{"compound": "BaV2WO6", "space_group": "P-62m, hexagonal", "system": "Mg_Ba", "method": "ML-r2SCAN with HSE06 band edges", "remark": "further charges may be stable", "transition level above valence band (0/-1) [eV]": 2.24}
{"compound": "ScGaTeO6", "space_group": "P-31c, trigonal", "system": "V_Te", "method": "ML-r2SCAN with HSE06 band edges", "remark": "further charges may be stable", "transition level above valence band (0/-1) [eV]": 2.39}
{"compound": "ordered K1.5Li1.5P", "space_group": "R-3m, rhombohedral", "system": "P_i", "method": "ML-r2SCAN with HSE06 band edges", "remark": "further charges may be stable", "transition level above valence band (0/-1) [eV]": 1.16}
{"compound": "La2SiO5", "space_group": "C2/c", "system": "Mg on La's site", "method": "ML-DFT-HSE06", "remark": "further charges may be stable", "transition level above valence band (0/-1) [eV]": 0.97}
{"compound": "NbS3", "space_group": "P-1", "system": "F on S's site", "method": "ML-r2SCAN+rVV10 with HSE06 band edges", "remark": "further charges may be stable", "transition level above valence band (0/-1) [eV]": 0.75}
{"compound": "magnesium selenate (MgSeO4)", "space_group": "Pnma, orthorhombic", "system": "Cr_Mg", "method": "ML-r2SCAN with HSE06 band edges", "remark": "further charges may be stable", "transition level above valence band (0/-1) [eV]": 4.79}
{"compound": "ordered Zn0.75Cd0.25S", "space_group": "I-42m, tetragonal", "system": "Zn_S", "method": "ML-DD-RSH-CAM", "remark": "further charges may be stable", "transition level above valence band (0/-1) [eV]": 3.31}
{"compound": "ordered Ba0.5Sr0.5CO3", "space_group": "P-31m, trigonal", "system": "Cs_Ba", "method": "ML-r2SCAN with HSE06 band edges", "remark": "further charges may be stable", "transition level above valence band (0/-1) [eV]": 1.48}
{"compound": "KNaLaNbO5", "space_group": "P4/nmm, tetragonal", "system": "Ti_Nb", "method": "ML-DFT-HSE06", "remark": "further charges may be stable", "transition level above valence band (0/-1) [eV]": 1.21}
{"compound": "Ba2MnO4", "space_group": "P21/c, monoclinic", "system": "Nb_Mn", "method": "ML-DFT-HSE06", "remark": "further charges may be stable", "transition level above valence band (0/-1) [eV]": 2.38}
{"compound": "ordered Mg0.75Zn0.25O", "space_group": "P-43m, cubic", "system": "Li_Zn", "method": "ML-DD-RSH-CAM", "remark": "further charges may be stable", "transition level above valence band (0/-1) [eV]": 2.76}
{"compound": "BaZnAsF", "space_group": "P4/nmm, tetragonal", "system": "Cr_As", "method": "ML-DD-RSH-CAM", "remark": "further charges may be stable", "transition level above valence band (0/-1) [eV]": 0.81}